Machine-learning estimates, not calculations

With ML-r2SCAN+rVV10, we obtain for P63/mmc PtSn(10-11) on P4/nmm CaHBr(001) (remark: this method failed a lab check: work of separation) an interfacial work of separation of 0.37 J m⁻².

With ML-r2SCAN+rVV10, we obtain for a F4̄3m AlSb(111)B/Fm3̄m GeTe(111) stack an interfacial work of separation of 0.94 J m⁻².

With ML-r2SCAN+rVV10, we obtain for P63mc MoN(10-10) on Fd-3m Co3O4(100) (remark: this method failed a lab check: work of separation) an interfacial work of separation of 3.51 J m⁻².

Calculations on a Pm3̄m MgAu(111)/P6₃/mmc Os(0001) stack with ML-r2SCAN+rVV10 yield an interfacial work of separation of 3.01 J m⁻².

With ML-r2SCAN+rVV10, we obtain for Fm-3m NdS(100) on I-4 ZnGa2Se4(001) (remark: this method failed a lab check: work of separation) an interfacial work of separation of 1.47 J m⁻².

Calculations on a P2₁/m MoTe₂(001)/R3̄m RbTmS₂(0001) stack with ML-r2SCAN+rVV10 (remark: this method failed a lab check: work of separation) yield an interfacial work of separation of 0.26 J m⁻².

With ML-r2SCAN+rVV10, we obtain for an I4/mmm Gd₂BiO₂(101)/Fm3̄m Ca(111) stack an interfacial work of separation of 1.77 J m⁻².

Calculations on an I4/mmm Ca₄Bi₂O(001)/P6̄m2 InSe(0001) stack with ML-r2SCAN+rVV10 yield an interfacial work of separation of 0.35 J m⁻².